Estimated by a model fitted to DFT

ZnTe(110) with a Pb2ZrTiO6(110) [perovskite (100)] overlayer / ML-r2SCAN+rVV10 / work of separation: 0.53 J/m²
Sn(100) with a Pd4Se(110) overlayer / ML-r2SCAN+rVV10 / work of separation: 3.01 J/m²
Al(110) with a Fe3Si(110) overlayer / ML-r2SCAN+rVV10 / work of separation: 3.14 J/m²
P63/mmc Mg(0001) on I4/mmm TiGa3(001) / ML-r2SCAN+rVV10 / work of separation: 2.07 J/m²
hexagonal GaN(0001)B with a Ta2N(0001) overlayer / ML-r2SCAN+rVV10 (remark: this method failed a lab check: work of separation) / work of separation: 4.41 J/m²
Cmmm Nb5B6(010) on P212121 KAs(001) / ML-r2SCAN+rVV10 (remark: this method failed a lab check: work of separation) / work of separation: 2.65 J/m²
CuAu3(110) with a NbRh3(100) overlayer / ML-r2SCAN+rVV10 / work of separation: 4.09 J/m²
InBi(001) with a Pd(110) overlayer / ML-r2SCAN+rVV10 / work of separation: 2.76 J/m²
CuInSe2(101) with a ZnPtF6(01-12) overlayer / ML-r2SCAN+rVV10 / work of separation: 0.61 J/m²
Pnma Cr3C(010) on C2/m NbAs2(20-1) / ML-r2SCAN+rVV10 / work of separation: 4.32 J/m²
MgAu(100) with a Cu3Sn(100) overlayer / ML-r2SCAN+rVV10 / work of separation: 2.05 J/m²
hexagonal MoTe2(0001) with a Zr(10-11) overlayer / ML-r2SCAN+rVV10 (remark: this method failed a lab check: work of separation) / work of separation: 1.75 J/m²